Estimates from a network trained on simulations for possibly hypothetical materials (not simulated directly).

With ML-DFT-r2SCAN, we obtain for BaAlTaO₅ [C2/c] a mean lattice thermal conductivity with one isotope of each element at 300 K by the Boltzmann equation in r2SCAN of 4.9 W/(m K).

Calculations on AgCdGaS3 [Cm] (temperature: 300) with ML-DFT-r2SCAN yield a mean lattice thermal conductivity with one isotope of each element at 300 K by the Boltzmann equation in r2SCAN of 1.54 W/(m K).

Calculations on Cd3AsI2Br [C2] (at 300 K) with ML-r2SCAN+rVV10 yield an isotopically pure lattice thermal conductivity of 0.43 W/(m K).

Calculations on Ca₂FeInO₅ [Imma] (temperature: 300 K) with ML-r2SCAN+U yield an isotopically pure lattice thermal conductivity of 3.9 W/(m K).

Calculations on Hg₂ZnS₃ [Imm2] (temperature: 300) with ML-DFT-r2SCAN yield a mean lattice thermal conductivity with one isotope of each element at 300 K by the Boltzmann equation in r2SCAN of 0.96 W/(m K).

Calculations on ordered Rb₂.₅Na₀.₅As [P6₃/mmc] (temperature: 300 K) with ML-DFT-r2SCAN yield an isotopically pure lattice thermal conductivity of 0.50 W/(m K).

Calculations on Sb₄OS₃Br₄ [P1] with ML-DFT-r2SCAN yield a mean lattice thermal conductivity with one isotope of each element at 300 K by the Boltzmann equation in r2SCAN of 0.59 W/(m K).

With ML-r2SCAN+U, we obtain for BaFe2Nb4O14 [P-6] (at 300 K) an isotopically pure lattice thermal conductivity of 1.66 W/(m K).